Machine-learning estimates, not calculations

Q: What does ML-HSE06 give for a vacancy of Ga next to interstitial O in wurtzite GaN?
A: The defect-pair binding energy for v_Ga(-1) + O_i(0) → v_Ga–O_i(-1) is 2.2 eV.

Q: What does surrogate HSE06 give for the C_i-Cu_i complex in diamond cubic Si [Fd-3m] (remark: shallow levels aren't counted)?
A: The +1/0 charge-state transition energy above the VBM is 0.45 eV.

Task: estimate the ML-HSE06 result for As_O + V_O complex carrying total charge +1 in rutile SnO2.
Answer: migration barrier 2.55 eV

Q: What does surrogate HSE06 give for Ti on Si's site next to interstitial Cl in 4H-SiC (remark: shallow levels aren't counted)?
A: The E(+1/0) − E_VBM is 2.35 eV.

Q: What does ML-predicted HSE06 give for a single I atom replacing O immediately neighbouring C on the O sublattice in baddeleyite-type HfO2?
A: The pair binding energy for a Fermi level at mid-gap is 1.58 eV.

Task: estimate the surrogate HSE06 result for Ge substituting for B with an interstitial Mn atom as its nearest neighbour in cubic BN.
Answer: binding energy for all-neutral constituents 2.13 eV

Task: estimate the ML-predicted HSE06 result for Zr occupying one Si site next to the Na interstitial in β-Si3N4 [P63/m] (remark: shallow levels aren't counted).
Answer: ε(0/-1) − E_V 4.15 eV

Task: estimate the ML-predicted HSE06 result for a complex of Ga at a Ce site and an extra, interstitial Be atom in fluorite CeO2.
Answer: neutral binding energy 3.57 eV

Task: estimate the surrogate HSE06 result for the Be_La-Zn_Al complex in rhombohedral LaAlO3 (remark: shallow levels aren't counted).
Answer: transition level above valence band (+1/0) 0.53 eV

Task: estimate the ML-estimated HSE06 result for Si on W's site next to interstitial C in bulk 2H-WSe2.
Answer: binding energy (positive if they attract) (Fermi level at mid-gap) 2.56 eV

Task: estimate the ML-HSE06 result for the nearest-neighbour configuration of an extra Mn atom between lattice sites and one Ti atom in an interstitial position in anatase (TiO2).
Answer: binding energy of the +5 complex 0.03 eV

Task: estimate the estimated HSE06 result for a Cu atom at an interstitial site beside an In vacancy in cubic In2O3 (remark: shallow levels aren't counted).
Answer: transition level above valence band (+2/+1) 0.96 eV